# Output of a DFT surrogate

Crystal & Symmetry & Method & Result \\
\hline
cubic ordered GaAs$_{0.875}$P$_{0.125}$ & F$\bar{4}$3m & ML-HSE06, on the structure from r2SCAN+D4 & high-frequency dielectric constant (HSE06) 10.5 \\
Fm-3m PbSe(110) on Fdd2 Au2O3(110) & - & ML-r2SCAN+rVV10 with HSE06 band edges & band offset VBM(film) − VBM(substrate) 1.17 eV \\